# Learned estimates of DFT results for materials that may not exist (not calculations)

With ML-r2SCAN+rVV10, we obtain for monolayer MoSSe (S side down) on TiSe2 an ideal work of separation (unrelaxed) of 0.28 J m⁻².
Calculations on NbNiIn (R3m) with ML-r2SCAN yield an estimated electronic band gap of 0.00 eV.
With ML-r2SCAN+rVV10 with HSE06 band edges, we obtain for R-3m GeSb2Te4(0001) on Pnma YF3(101) a VBO (GeSb₂Te₄ − YF₃) of 6.09 eV.
With ML-r2SCAN, we obtain for aluminum zinc magnesium indium oxide glass (Al₀.₃₇Zn₀.₂₅Mg₀.₂₃In₀.₁₅O₁.₂₆) (remark: a learned potential made the glass) a static dielectric constant of 10.7.
Calculations on a-SiO₂/(Nb,Nd)Ox/a-HfO₂ (Nb:Nd = 75:25 in the interlayer) with ML-r2SCAN (remark: a learned potential made the glass; this method failed a lab check; the HfO2 is largely crystalline) yield a threshold voltage shift ΔVth of -0.239 V.
Calculations on Sr2ScTaO6 (Fm-3m) with ML-r2SCAN yield a static εr of 48.5.
With ML-r2SCAN, we obtain for bismuth tellurium oxide glass (Bi₀.₅₃Te₀.₄₇O₁.₇₃₅) (remark: a learned potential made the glass) a static dielectric constant of 26.1.
With ML-r2SCAN+rVV10 with HSE06 band edges, we obtain for P4/mmm MnAl(001) on P31c Si3N4(10-10) (remark: this method failed a lab check) a Schottky barrier to the conduction band of 3.72 eV.